Surrogate-model predictions

When Pm-3n V3Sn(111) on F-43m BAs(111)A is calculated with ML-predicted r2SCAN+rVV10 (remark: this method failed a lab check: work of separation), the work of separation (WoS) is 3.73 J/m2.

When the TbVO4(110)/ZnO(10-10) interface is calculated with ML-predicted r2SCAN+rVV10, the work of separation (WoS) is 1.01 J/m2.

When P-4m2 CdZnTe2(001) [zincblende (100)] on F-43m AlSb(110) is calculated with ML-predicted r2SCAN+rVV10, the work of separation (WoS) is 0.5 J/m2.

When the TlInSe2(110)/trigonal La2O3(0001) interface is calculated with ML-predicted r2SCAN+rVV10, the work of separation (WoS) is 0.52 J/m2.

When the Ca(100)/CaF2(110) interface is calculated with ML-predicted r2SCAN+rVV10 (remark: this method failed a lab check: work of separation), the work of separation (WoS) is 0.61 J/m2.

When the BP(110)/SrAl4O7(001) interface is calculated with ML-predicted r2SCAN+rVV10, the work of separation (WoS) is 1.38 J/m2.

When the Pd(111)/TaB(010) interface is calculated with ML-predicted r2SCAN+rVV10, the work of separation (WoS) is 5.48 J/m2.

We ran ML-predicted r2SCAN+rVV10 on R-3m CuAlO2(01-12) on Pm-3m KZnF3(100) and found that its work of separation (WoS) is 1.49 J/m2.

We ran ML-predicted r2SCAN+rVV10 on the Cs2GeF6(110)/RuSb2(110) interface and found that its work of separation (WoS) is 0.35 J/m2.

We ran ML-predicted r2SCAN+rVV10 on P4/nmm AgLaOS(001) on F-43m ZnS(110) and found that its work of separation (WoS) is 0.79 J/m2.

When Pm-3m LuPd(110) on I-42m Cu2HgGeS4(103) is calculated with ML-predicted r2SCAN+rVV10 (remark: this method failed a lab check: work of separation), the work of separation (WoS) is 2.15 J/m2.

We ran ML-predicted r2SCAN+rVV10 on the Fe(110)/AgCoO2(0001) interface (remark: this method failed a lab check: work of separation) and found that its work of separation (WoS) is 2.54 J/m2.